# Learned estimates of DFT results for real and hypothetical materials

Ag4GaTe5 (I4/m), (101) surface | ML-r2SCAN+rVV10 | surface formation energy: 0.50 J m-2